* trigonal ThZrSnSe6 [P-3c1]: ML-r2SCAN+rVV10 electron effective mass m_n* (density of states) 0.7 m0